Machine-learning estimates for possibly hypothetical materials (not calculations):

A neutral P vacancy in Ce2ReO2(PO4)2 [P-1] (P-rich) was studied in ML-DFT (r2SCAN), where its unrelaxed formation energy equals 14.8 eV.
Ag$_4$MoPd$_2$Sr$_8$W [#12] was studied in ML-DFT (r2SCAN), where its reflectance (650 nm) equals 54.6 %.